amorphous As37Sb24Se39 by ML-r2SCAN+rVV10 (remark: a learned potential made the glass) => E_form -0.03 eV/atom
amorphous Fe75Cr25 by ML-DFT (r2SCAN) (remark: a learned potential made the glass) => E_form 0.25 eV/atom
amorphous Si72N20O8 (2.349 g/cm3) by ML-r2SCAN+rVV10 (remark: a learned potential made the glass) => E_form -0.49 eV/atom
amorphous 60La2O3-40P2O5 (mol%) by ML-r2SCAN+rVV10 (remark: a learned potential made the glass) => E_form -3.33 eV/atom
amorphous Pb54Mg32In14 oxynitride with 26% N by ML-r2SCAN+rVV10 (remark: a learned potential made the glass) => E_form -1.49 eV/atom
amorphous Si0.6Al0.27Ca0.13O0.886N0.566 by ML-r2SCAN+rVV10 (remark: a learned potential made the glass) => E_form -2.31 eV/atom
amorphous 45.9Al2O3-37.6Y2O3-16.5BaO (mol%) by ML-r2SCAN+rVV10 (remark: a learned potential made the glass) => E_form -3.51 eV/atom
amorphous Hf0.64Al0.22Zr0.14O1.672N0.145 by ML-r2SCAN+rVV10 (remark: a learned potential made the glass) => E_form -3.45 eV/atom
amorphous Sb43Te30Ca27 oxide by ML-r2SCAN+rVV10 (remark: a learned potential made the glass) => E_form -1.78 eV/atom
amorphous 53MgO-47SnO2 (mol%) by ML-r2SCAN+rVV10 (remark: a learned potential made the glass) => E_form -2.27 eV/atom
amorphous 85.7HfO2-9.7La2O3-4.6Sc2O3 (mol%) by ML-r2SCAN+rVV10 (remark: a learned potential made the glass) => E_form -3.77 eV/atom
amorphous Si0.58Ca0.34Al0.08O1.042N0.385 by ML-r2SCAN+rVV10 (remark: a learned potential made the glass) => E_form -2.63 eV/atom
amorphous Nb0.69Ta0.31O1.579N0.614 by ML-r2SCAN+rVV10 (remark: a learned potential made the glass) => E_form -2.43 eV/atom
amorphous Ga21Te53S26 by ML-r2SCAN+rVV10 (remark: a learned potential made the glass) => E_form -0.25 eV/atom
amorphous 55.9SnO2-36.6ZrO2-7.5Nb2O5 (mol%) by ML-r2SCAN+rVV10 (remark: a learned potential made the glass) => E_form -2.56 eV/atom
amorphous Si0.85Ge0.09B0.06O0.327N1.095 by ML-r2SCAN+rVV10 (remark: a learned potential made the glass) => E_form -1.33 eV/atom
amorphous N67B33 by ML-DFT (r2SCAN) (remark: a learned potential made the glass) => E_form -0.81 eV/atom
amorphous Ge50Nb38Se12 by ML-r2SCAN+rVV10 (remark: a learned potential made the glass) => E_form -0.21 eV/atom
amorphous 42.4HfO2-40SiO2-17.6B2O3 (mol%) by ML-r2SCAN+rVV10 (remark: a learned potential made the glass) => E_form -3.09 eV/atom
amorphous Sn39Hf29Te23Se9 by ML-r2SCAN+rVV10 (remark: a learned potential made the glass) => E_form -0.35 eV/atom
amorphous Si0.7Ba0.3O0.922N0.519 by ML-r2SCAN+rVV10 (remark: a learned potential made the glass) => E_form -2.39 eV/atom
amorphous 55GeO2-45TiO2 (mol%) by ML-r2SCAN+rVV10 (remark: a learned potential made the glass) => E_form -2.40 eV/atom
amorphous Fe62B17P21 by ML-DFT (r2SCAN) (remark: a learned potential made the glass) => E_form -0.09 eV/atom
amorphous Ge58In24W10Si8 oxide by ML-r2SCAN+rVV10 (remark: a learned potential made the glass) => E_form -1.87 eV/atom